Estimated by a model fitted to DFT

An extra Cr atom between lattice sites directly beside an extra Be atom between lattice sites in monoclinic HfO2 was studied in estimated HSE06, where its energy gain upon Be_i(+2) + Cr_i(+1) → Be_i–Cr_i(+3) equals -0.25 eV.
Within ML-estimated HSE06, potassium replacing a zirconium atom paired with a potassium interstitial in monoclinic ZrO2 is found to have a binding energy (positive if they attract) (between neutral defects) of 4.83 eV.